Estimates for ideal, clean interfaces

Compound & Theory & Remark & Interfacial work of separation [J/m2] \\
\hline
I4/mmm NbGa3(112) on Fm-3m Ir(100) & ML-estimated r²SCAN+rVV10 & - & 4.77 \\
R$\bar{3}$c Ni$_{3}$C (01$\bar{1}$2) on top of R$\bar{3}$c GaBO$_{3}$ (10$\bar{1}$1) & ML-estimated r²SCAN+rVV10 & this method failed a lab check: work of separation & 1.58 \\
I4$_{1}$/a CaZnF$_{4}$ (001) on top of P4$_{2}$/mnm TiO$_{2}$ (100) & ML-estimated r²SCAN+rVV10 & - & 0.95 \\
Pm$\bar{3}$m Cu$_{3}$Au (110) on top of Fd$\bar{3}$m LiGa (110) & ML-estimated r²SCAN+rVV10 & - & 2.21 \\
Cu (111)/HfO$_{2}$ (001) (tetragonal zirconia type) interface & ML-estimated r²SCAN+rVV10 & this method failed a lab check: a work of adhesion's change between two substrates & 0.85 \\
C2/m TiO (20$\bar{1}$) on top of F$\bar{4}$3m ZnSe (100) & ML-estimated r²SCAN+rVV10 & this method failed a lab check: work of separation & 1.16 \\
Fd-3m TiW(111) [bcc (111)] on F-43m AlAs(110) & ML-estimated r²SCAN+rVV10 & this method failed a lab check: work of separation & 3.23 \\
Au (001)/FeSi-structured RhSi (110) interface & ML-estimated r²SCAN+rVV10 & this method has passed no lab check, and failed one on pairs that react & 2.54 \\
Ccce AuSn$_{4}$ (010) on top of Cmcm V$_{2}$B$_{3}$ (010) & ML-estimated r²SCAN+rVV10 & - & 3.09 \\
Ba(110) on RhSi(001) (FeSi structure) & ML-estimated r²SCAN+rVV10 & this method has passed no lab check, and failed one on pairs that react & 2.18 \\
Pm$\bar{3}$m Fe$_{4}$N (111) on top of Pm$\bar{3}$m NdHg (100) & ML-estimated r²SCAN+rVV10 & - & 3.2 \\
I4/m Nb$_{5}$Se$_{4}$ (100) on top of I$\bar{4}$2d CuInS$_{2}$ (101) & ML-estimated r²SCAN+rVV10 & this method failed a lab check: work of separation & 0.64 \\
F-43m GaP(111)A on R-3m Bi2Te2S(0001) & ML-estimated r²SCAN+rVV10 & - & 0.33 \\
P6$_{3}$/mmc PtSn (10$\bar{1}$1) on top of Cmcm V$_{2}$B$_{3}$ (010) & ML-estimated r²SCAN+rVV10 & - & 3.88 \\
Pm$\bar{3}$m YPt$_{3}$ (111) on top of Pmmn Cu$_{3}$Al (100) & ML-estimated r²SCAN+rVV10 & - & 3.42 \\
Pm$\bar{3}$m TiTc (111) on top of F$\bar{4}$3m AlSb (111)A & ML-estimated r²SCAN+rVV10 & this method failed a lab check: work of separation & 3.85 \\
I4$_{1}$md TaAs (001) on top of Pnna GeAsSe (001) & ML-estimated r²SCAN+rVV10 & this method failed a lab check: work of separation & 1.82 \\
Fd$\bar{3}$m NdMg$_{2}$ (111) on top of Fd$\bar{3}$m YPt$_{2}$ (110) & ML-estimated r²SCAN+rVV10 & - & 3.06 \\
P6/mmm HfB2(11-20) on R-3c TeO3(01-12) & ML-estimated r²SCAN+rVV10 & this method failed a lab check: work of separation & 5.45 \\
P6$_{3}$/mmc Ti$_{2}$AlC (0001) on top of Pm$\bar{3}$m VRh$_{3}$ (100) & ML-estimated r²SCAN+rVV10 & - & 5.51 \\
Pt$_{3}$Sn (111)/Mg-terminated aluminium diboride-structured MgB$_{2}$ (0001) interface & ML-estimated r²SCAN+rVV10 & this method has passed no lab check, and failed one on pairs that react & 3.44 \\
Cmcm ZrGe$_{2}$ (010) on top of Pm$\bar{3}$m Sc$_{3}$InN (110) & ML-estimated r²SCAN+rVV10 & - & 2.57 \\
P4/mmm TiAlN$_{2}$ (001) [rock salt (100)] on top of Fm$\bar{3}$m GdSb (100) & ML-estimated r²SCAN+rVV10 & - & 1.48 \\
Fm-3m Pt(111) on P63/mmc Re(10-11) & ML-estimated r²SCAN+rVV10 & - & 6.19 \\
R$\bar{3}$m Ti$_{5}$Al$_{2}$C$_{3}$ (0001) on top of P4/mbm Hf$_{3}$Ge$_{2}$ (111) & ML-estimated r²SCAN+rVV10 & - & 3.46 \\
Fm$\bar{3}$m NdTe (100) on top of F$\bar{4}$3m ErNiSb (110) & ML-estimated r²SCAN+rVV10 & this method failed a lab check: work of separation & 1.43 \\
P63/mmc Re(10-11) on R-3m NaLuS2(10-14) & ML-estimated r²SCAN+rVV10 & this method failed a lab check: work of separation & 1.43 \\
P4/mmm SrNb$_{4}$O$_{6}$ (001) on top of Im$\bar{3}$m Ta (110) & ML-estimated r²SCAN+rVV10 & - & 2.19 \\
C2/m NbTe$_{2}$ (20$\bar{1}$) on top of P$\bar{6}$m2 ZrTe (11$\bar{2}$0) & ML-estimated r²SCAN+rVV10 & - & 1.19 \\
P6/mmm LaCu$_{2}$ (0001) on top of Pm$\bar{3}$m CuAu$_{3}$ (111) & ML-estimated r²SCAN+rVV10 & - & 2.57 \\
Cmcm NiB (110) on top of P6$_{3}$/mmc Co (10$\bar{1}$1) & ML-estimated r²SCAN+rVV10 & - & 3.95 \\
P6$_{3}$/mmc Zr (10$\bar{1}$1) on top of I$\bar{4}$2d CdGeAs$_{2}$ (100) & ML-estimated r²SCAN+rVV10 & this method failed a lab check: work of separation & 3.03 \\